To the reader: each result here is what a machine-learned model estimates the named functional would give, not a calculation or measurement. Some random noise has been added.

Entry for interstitial oxygen at the interface between MoAl5 (relaxed from COD 1522874) and Ge(111) (remark: an idealized interface): estimated r2SCAN interfacial segregation energy (energy at the preferred interface site, taking the semiconductor interior as zero) = about -2.1 eV.
Checked the estimated r2SCAN relaxed work of separation for a layer of Ni(001) on a substrate of TiN(001) with nitrogen impurities at 2.5e14 cm⁻² sandwiched between them (remark: not checked against measurements) and got 1.8 J m⁻².
The estimated r²SCAN+rVV10 data give the relaxed work of separation for Ta2C(01-11) coated with Y(0001), with a sheet density of 7.2e14 nitrogen atoms per cm² at the boundary (remark: this method has passed no lab check, and failed one on pairs that react) as 2.7 J m⁻².
Modelling one lithium atom in an interstitial position added to a vacancy with two Se on neighbouring lattice sites in Ge with estimated HSE06, one finds that the interstitial detachment energy (cost of moving the added interstitial far from the cluster, all species neutral) is 1.98 eV.
The predicted binding energy E_b for neutral defects (isolated defects minus complex) for Ag_i–Hf_Ge in zinc-blende Si0.5Ge0.5 (compositionally ordered alloy), using estimated HSE06, is 1.96 eV.
Evaluating the relaxed adhesion energy (work per area to split the interface, minimized over which surface keeps the impurity) for Pt(001)/RuO2(101) with 10.3 atoms of phosphorus per square nanometre between film and substrate (remark: not checked against measurements) with estimated r2SCAN gives about 1.7 J m⁻².
The estimated HSE06 binding energy (positive if they attract) (between neutral defects) for a P dopant on an O site next to interstitial Co in rutile (TiO2) is 1.8 eV.
Estimated HSE06 predicts the interstitial-to-cluster binding energy for interstitial silver trapped by a single P2V defect in diamond-cubic Ge (Fd-3m) (remark: all defects neutral) to be 3.8 eV.
